Estimates from a network trained on simulations.

Q: What does ML-r²SCAN+rVV10 give for Ca<sub>3</sub>SbBr<sub>3</sub> [P-1, triclinic] (remark: without LO-TO splitting)?
A: The highest phonon wavenumber at q = 0 (without LO–TO splitting) is 234 cm^-1.

Q: What does ML-r²SCAN+rVV10 give for a neutral missing Bi atom in BiLi<sub>2</sub>Fr [Pmmn, orthorhombic] (Bi-rich conditions)?
A: The formation enthalpy is 3.16 eV.

Task: estimate the ML-r²SCAN result for Pt<sub>3</sub>Ag<sub>7</sub>Y<sub>2</sub>Ra<sub>4</sub>O<sub>19</sub> [Pmm2, orthorhombic].
Answer: formation energy per atom -1.47 eV/atom

Task: estimate the ML-r²SCAN result for SnFe<sub>3</sub> [P6<sub>3</sub>/mmc, hexagonal].
Answer: mean linear CTE at 300 K 15.2 10⁻⁶/K

Q: What does ML-r²SCAN give for Al3Ca on amorphous SiO2 (remark: a learned potential made the glass; this method failed a lab check)?
A: The gate electrode EWF is 3.13 eV.

Q: What does ML-r²SCAN give for Pt<sub>2</sub>La<sub>3</sub>Ge<sub>3</sub>(041) surface [Cmcm, orthorhombic]?
A: The E<sub>surf</sub> is 0.91 J/m2.

Q: What does ML-r²SCAN+rVV10 with HSE06 band edges give for Nb<sub>2</sub>CS<sub>2</sub>/single-layer BiOBr (remark: this method failed a lab check)?
A: The φ<sub>Bn</sub> is 0.86 eV.

Q: What does ML-r²SCAN give for Hf<sub>5</sub>Ga<sub>3</sub>/c-BN(001)?
A: The interfacial energy is 3.00 J/m2.

Q: What does ML-r²SCAN+rVV10 give for Zn<sub>0.52</sub>Hf<sub>0.32</sub>Mg<sub>0.16</sub>O<sub>1.32</sub> glass (remark: a learned potential made the glass)?
A: The per-atom formation energy is -2.61 eV/atom.

Q: What does ML-r²SCAN+rVV10 give for In<sub>2</sub>KPS<sub>2</sub>(001) surface [P-4m2, tetragonal]?
A: The ionization potential (IP) is 2.66 eV.

Q: What does ML-r²SCAN+rVV10 with HSE06 band edges give for Tb<sub>2</sub>O<sub>2</sub>Te(101) with a PtSi(101) overlayer (remark: this method failed a lab check; 4f levels left out)?
A: The φ<sub>Bn</sub> is 1.19 eV.

Q: What does ML-r²SCAN with HSE06's shift give for Al<sub>0.83</sub>Si<sub>0.1</sub>Ca<sub>0.07</sub>O<sub>1.51</sub> glass (remark: a learned potential made the glass; this method failed a lab check)?
A: The estimated Tauc gap is 5.72 eV.

Task: estimate the ML-r²SCAN+rVV10 result for Al2NaCsCl8 [R-3].
Answer: isotopically pure average lattice thermal conductivity at 300 K (r2SCAN, BTE) 0.51 W m⁻¹ K⁻¹

Task: estimate the ML-r²SCAN+rVV10 with HSE06 band edges result for a missing As atom in LaLi<sub>6</sub>As<sub>3</sub> [P2/c, monoclinic] (in the growth regime where the defect forms most readily) (remark: further charges may be stable).
Answer: defect formation energy at mid-gap 0.47 eV

Task: estimate the ML-HSE06 result for B<sub>3</sub>AlO<sub>6</sub> [R-3, rhombohedral].
Answer: clamped-ion dielectric permittivity ε(∞) 2.65

Task: estimate the ML-r²SCAN result for WTl<sub>2</sub>La<sub>6</sub>O<sub>15</sub> [P-31m, trigonal].
Answer: hole effective mass 3.4 m_0

Task: estimate the ML-HSE06 result for a neutral missing O atom in Ta<sub>2</sub>Mg<sub>2</sub>O<sub>7</sub> [Fd-3m, cubic] (O-rich conditions).
Answer: formation enthalpy 5.54 eV

Task: estimate the ML-r²SCAN result for a single Pd ↔ In site swap in In<sub>2</sub>PdP<sub>3</sub> [Imm2, orthorhombic] (charge: 0).
Answer: antisite pair formation energy (nearby sites) 1.54 eV

Q: What does ML-r²SCAN give for Ta<sub>12</sub>Gd<sub>3</sub>LaO<sub>36</sub> [Cm, monoclinic]?
A: The shear modulus of elasticity is 80 GPa.

Q: What does ML-r²SCAN give for crystalline MoNbN<sub>2</sub> on a-ZrO<sub>2</sub> (remark: a learned potential made the glass)?
A: The unrelaxed W<sub>sep</sub> is 2.32 J/m2.

Task: estimate the ML-r²SCAN result for Al<sub>0.1</sub>Si<sub>0.19</sub>Se<sub>0.71</sub> glass (remark: a learned potential made the glass).
Answer: dielectric constant κ (static) 6.72

Q: What does ML-HSE06+SOC give for the junction between Al<sub>0.4375</sub>Ga<sub>0.5625</sub>Sb and Al<sub>0.9375</sub>Ga<sub>0.0625</sub>As<sub>0.4375</sub>Sb<sub>0.5625</sub>, (001) orientation, at the in-plane lattice constant of GaSb (remark: this method failed a lab check)?
A: The conduction band offset ΔE<sub>c</sub> (positive if lower in Al<sub>0.4375</sub>Ga<sub>0.5625</sub>Sb) is -0.20 eV.

Q: What does ML-r²SCAN+rVV10 with HSE06 band edges give for Sn replacing In in In<sub>2</sub>Te<sub>3</sub> [I4<sub>1</sub>md, tetragonal] (in the growth regime where the defect forms most readily) (remark: further charges may be stable)?
A: The defect formation energy at mid-gap is 0.76 eV.

Task: estimate the ML-r²SCAN+rVV10 result for Pt(111) on LiAlO2(100) (γ-LiAlO2 structure) (remark: this method failed a lab check).
Answer: interface separation energy 0.68 J/m2